Machine-learning estimates for possibly hypothetical materials.

We ran ML-DFT-r2SCAN on NaTa3P3Rh12 (space group C2/m) (remark: without LO-TO splitting) and found that its highest phonon wavenumber at q = 0 (without LO–TO splitting) is 390 cm^-1. We ran ML-r2SCAN+rVV10 on the Au(110)/antimonene monolayer junction and found that its unrelaxed work of separation W_sep is 1.13 J/m^2.